Output of a DFT surrogate for known or invented materials

crystal & space group & case & theory & remark & result \\
\hline
Pd3 Rb2 Se4 & Fddd & Pd_Rb defect, in the growth that favours it most & ML-r²SCAN+rVV10 with HSE06 band edges & further charges may be stable & E_form (E_F at midgap) 1.47 eV \\
In1 Sc1 Se2 & R3m & Ni_Sc defect, in the growth that favours it most & ML-r²SCAN+rVV10 with HSE06 band edges & further charges may be stable & E_form (E_F at midgap) 0.91 eV \\
monoclinic Ba₂MgSi₂O₇ & - & S_Si defect, in the growth that favours it most & ML-r²SCAN with HSE06 band edges & further charges may be stable & E_form (E_F at midgap) 2.83 eV \\
Ba3 F16 Mn1 Pb3 Sr1 & Cc & S_F defect, in the growth that favours it most & ML-r²SCAN with HSE06 band edges & further charges may be stable & E_form (E_F at midgap) 1.73 eV \\
C₁₀H₁₈N₂O₆Zn₂ & P2₁/c & N_Zn defect, in the growth that favours it most & ML-r²SCAN with HSE06 band edges & further charges may be stable & E_form (E_F at midgap) 2.89 eV \\
InSn2ON3 & R-3m & interstitial H, in the growth that favours it most & ML-r²SCAN with HSE06 band edges & further charges may be stable & E_form (E_F at midgap) -0.02 eV \\
Cd3 Nd1 P3 & P6₃/mmc & P_Cd defect, in the growth that favours it most & ML-r²SCAN+rVV10 with HSE06 band edges & further charges may be stable & E_form (E_F at midgap) 1.71 eV \\
Ga3 P4 Sc1 & P4̄3m & Pᵢ defect, in the growth that favours it most & ML-r²SCAN with HSE06 band edges & further charges may be stable & E_form (E_F at midgap) 2.38 eV \\
Ga1 Pt2 Sb1 Zr2 & I4̄2d & Hᵢ defect, in the growth that favours it most & ML-r²SCAN with HSE06 band edges & further charges may be stable & E_form (E_F at midgap) 1.34 eV \\
Cu6Zn3As4S12 & R3 & N on S's site, in the growth that favours it most & ML-r²SCAN with HSE06 band edges & further charges may be stable & E_form (E_F at midgap) 2.11 eV \\
Ca2 La2 O5 & C2/m & Zr_La defect, in the growth that favours it most & ML-r²SCAN with HSE06 band edges & further charges may be stable & E_form (E_F at midgap) -0.42 eV \\
Ag2 Ge1 S4 Zn1 & Pc & P_Ge defect, in the growth that favours it most & ML-r²SCAN with HSE06 band edges & further charges may be stable & E_form (E_F at midgap) 0.46 eV \\
ZnSnF6 & R-3 & Mn on Sn's site, in the growth that favours it most & ML-r²SCAN with HSE06 band edges & further charges may be stable & E_form (E_F at midgap) 0.06 eV \\
C1 N2 Zn1 & I4̄2d & Asᵢ defect, in the growth that favours it most & ML-r²SCAN with HSE06 band edges & further charges may be stable & E_form (E_F at midgap) 4.62 eV \\
Bi1 O6 Sb1 Sn1 & P3̄1c & Ag_Sn defect, in the growth that favours it most & ML-r²SCAN with HSE06 band edges & further charges may be stable & E_form (E_F at midgap) 1.53 eV \\
Be3 Se4 Zn1 & P4̄3m & Li_Zn defect & an ML model of the study of a defect (r²SCAN, against HSE06's band edges, with one trapped carrier's self-interaction removed) & further charges may be stable & energy of formation of the defect with the Fermi energy at the gap centre, in the growth limit that favours it -0.31 eV \\
K2 Li2 S5 Zn3 & I4̄ & Se_S defect & an ML model of the study of a defect (r²SCAN, against HSE06's band edges) & further charges may be stable & energy of formation of the defect with the Fermi energy at the gap centre, in the growth limit that favours it 0.17 eV \\
Al5 Bi2 S4 Te8 Y1 & R3c & Te_Bi defect, in the growth that favours it most & ML-r²SCAN with HSE06 band edges & further charges may be stable & E_form (E_F at midgap) 0.91 eV \\
Ag3 Cs1 S1 Se1 & P3m1 & Pd_Cs defect, in the growth that favours it most & ML-r²SCAN+rVV10 with HSE06 band edges & further charges may be stable & E_form (E_F at midgap) 1.90 eV \\
LiSi3B5O14 & P1 & interstitial O, in the growth that favours it most & ML-r²SCAN+rVV10 with HSE06 band edges & further charges may be stable & E_form (E_F at midgap) 1.68 eV \\
O4 Sn1 Sr2 & Cmce & F_O defect, in the growth that favours it most & ML-r²SCAN with HSE06 band edges & further charges may be stable & E_form (E_F at midgap) -0.12 eV \\
Co2 Ge3 S3 & R3̄ & Cl_S defect, in the growth that favours it most & ML-r²SCAN with HSE06 band edges & further charges may be stable & E_form (E_F at midgap) 1.42 eV \\
P & P1̄ & Fᵢ defect, in the growth that favours it most & ML-r²SCAN+rVV10 with HSE06 band edges & further charges may be stable & E_form (E_F at midgap) 0.98 eV \\
ordered Hg₀.₁₂₅Cd₀.₈₇₅Te & F4̄3m & Hᵢ defect & an ML model of the study of a defect (r²SCAN+rVV10, against HSE06's band edges) & further charges may be stable & energy of formation of the defect with the Fermi energy at the gap centre, in the growth limit that favours it 1.71 eV \\
Be3 Hg1 Te4 & P4̄m2 & Hg_Be defect, in the growth that favours it most & ML-r²SCAN+rVV10 with HSE06 band edges & further charges may be stable & E_form (E_F at midgap) 0.05 eV \\
Mg2C & Fm-3m & Cu on Mg's site, in the growth that favours it most & ML-r²SCAN with HSE06 band edges & further charges may be stable & E_form (E_F at midgap) 1.79 eV \\
Zn14InGa5O22 & P1 & Co on In's site, in the growth that favours it most & ML-r²SCAN with HSE06 band edges & further charges may be stable & E_form (E_F at midgap) 0.51 eV \\
Sc1 Si1 Te3 & P3̄1m & F_Te defect, in the growth that favours it most & ML-r²SCAN+rVV10 with HSE06 band edges & further charges may be stable & E_form (E_F at midgap) 1.61 eV \\
TlMnAs3S6 & P31c & Bi on S's site, in the growth that favours it most & ML-r²SCAN with HSE06 band edges & further charges may be stable & E_form (E_F at midgap) 2.02 eV \\
Be1 Te1 & P6₃mc & Li_Be defect, in the growth that favours it most & ML-r²SCAN with HSE06 band edges & further charges may be stable & E_form (E_F at midgap) -0.25 eV \\
Ga16 P32 Sn8 Te1 Zn7 & Cm & Va_Sn defect, in the growth that favours it most & ML-r²SCAN with HSE06 band edges & further charges may be stable & E_form (E_F at midgap) 1.98 eV \\
As2Te3 & P63 & As on Te's site, in the growth that favours it most & ML-r²SCAN+rVV10 with HSE06 band edges & further charges may be stable & E_form (E_F at midgap) 0.41 eV \\